Approximate values from a learned model (not simulated directly).

- interface between Mo3Fe and a-ZrO2: ML-r2SCAN (remark: a learned potential made the glass; this method failed a lab check) effective gate work function φm,eff 4.0 eV
- interface between Ca3Cr and a-HfO2: ML-r2SCAN (remark: a learned potential made the glass; this method failed a lab check) effective gate work function φm,eff 3.3 eV
- interface between AuGa and a-Al2O3: ML-r2SCAN (remark: a learned potential made the glass; this method failed a lab check) effective gate work function φm,eff 4.2 eV
- crystalline NbTiN2 on amorphous Al2O3: ML-r2SCAN (remark: a learned potential made the glass; this method failed a lab check) effective gate work function φm,eff 3.4 eV
- crystalline Ta3Cu on amorphous ZrO2: ML-r2SCAN (remark: a learned potential made the glass; this method failed a lab check) effective gate work function φm,eff 3.7 eV
- crystalline V3HfN4 on amorphous HfO2 with 2 O/nm² between them: ML-r2SCAN (remark: a learned potential made the glass; this method failed a lab check) effective gate work function φm,eff 4.4 eV
- interface between NbCa3 and a-ZrO2: ML-r2SCAN (remark: a learned potential made the glass; this method failed a lab check) effective gate work function φm,eff 3.5 eV
- interface between crystalline NbTiC2 and a-ZrO2, with 4.5 interfacial O atoms per nm²: ML-r2SCAN (remark: a learned potential made the glass; this method failed a lab check) effective gate work function φm,eff 3.7 eV
- interface between largely disordered YZn and a-HfO2: ML-r2SCAN (remark: a learned potential made the glass; this method failed a lab check) effective gate work function φm,eff 3.4 eV
- interface between Zn and a-HfSiO4: ML-r2SCAN (remark: a learned potential made the glass; this method failed a lab check) effective gate work function φm,eff 4.1 eV
- interface between ReZr and a-ZrO2: ML-r2SCAN (remark: a learned potential made the glass; this method failed a lab check) effective gate work function φm,eff 3.7 eV
- interface between Ta3Cr and a-HfO2: ML-r2SCAN (remark: a learned potential made the glass; this method failed a lab check) effective gate work function φm,eff 3.7 eV
- crystalline TaC on amorphous HfO2: ML-r2SCAN (remark: a learned potential made the glass; this method failed a lab check) effective gate work function φm,eff 3.9 eV
- interface between largely disordered Tl3Zr and a-Al2O3: ML-r2SCAN (remark: a learned potential made the glass; this method failed a lab check) effective gate work function φm,eff 3.7 eV
- interface between Hf3Sb and a-SiO2: ML-r2SCAN (remark: a learned potential made the glass; this method failed a lab check) effective gate work function φm,eff 4.0 eV
- interface between Nb3In and a-SiO2: ML-r2SCAN (remark: a learned potential made the glass; this method failed a lab check) effective gate work function φm,eff 4.1 eV
- interface between Sn3Pt and a-Al2O3, with 4.5 interfacial O atoms per nm²: ML-r2SCAN (remark: a learned potential made the glass; this method failed a lab check) effective gate work function φm,eff 5.0 eV
- interface between Sc3Re and a-ZrO2: ML-r2SCAN (remark: a learned potential made the glass; this method failed a lab check) effective gate work function φm,eff 3.6 eV
- interface between Os3Nb and a-SiO2: ML-r2SCAN (remark: a learned potential made the glass; this method failed a lab check) effective gate work function φm,eff 4.3 eV
- interface between RuIn and a-ZrO2: ML-r2SCAN (remark: a learned potential made the glass; this method failed a lab check) effective gate work function φm,eff 4.0 eV
- interface between Au3Si and a-HfSiO4: ML-r2SCAN (remark: a learned potential made the glass; this method failed a lab check) effective gate work function φm,eff 4.6 eV
- MnSi on amorphous HfO2 with 2 O/nm² between them: ML-r2SCAN (remark: a learned potential made the glass; this method failed a lab check) effective gate work function φm,eff 4.4 eV
- Zr3Sc on amorphous SiO2: ML-r2SCAN (remark: a learned potential made the glass; this method failed a lab check) effective gate work function φm,eff 3.5 eV
- interface between Ga3Os and a-Al2O3, with 4.5 interfacial O atoms per nm²: ML-r2SCAN (remark: a learned potential made the glass; this method failed a lab check) effective gate work function φm,eff 4.5 eV